Estimates, from a fitted model

For each compound: ML-estimated modulus of elasticity [GPa]; ML-estimated thermal conductivity [W/(m K)]
LuSn3 49.6 28
TiHoB$_{4}$ 450 61
VIr2 416 28
VH 205 43
Ti$_{0.6}$Zr$_{0.4}$B$_{2}$ (P6/mmm, hexagonal) 552 100
Pt0.94Rh0.06 168 51
Nb$_{2.06}$Ni$_{2}$Sn$_{0.94}$ 185 8
Ta$_{1.91}$Ti$_{1.09}$AlC$_{2}$ 342 25
Ca$_{3}$CoGe$_{3}$C$_{3}$ 109 10
Co2.7Ni0.3Mo 281 14
La$_{4}$AuRh$_{2}$ 42.1 1.5
ZrGeFe2 253 13
ClO2 17.8 2.9
Nd$_{2}$O$_{2}$SiN$_{2}$ 146 2.9
Ag$_{1.88}$Cr$_{0.12}$Si 96 16
BaGeFe 47.4 2.2
NdMn$_{1.56}$Ni$_{0.44}$P$_{2}$ 149 3.3
TiNi5 239 25
MnGeEu 84 2.9
Zr2.76Co2Si0.24 126 5.1
Ti$_{0.54}$Nb$_{0.011}$Ta$_{0.209}$V$_{0.24}$C 483 20
Y$_{0.25}$Gd$_{0.75}$ 56 7.2
InNi3O (Pm-3m) 145 14
V$_{10}$ZrN$_{4}$O$_{15}$ 243 3.8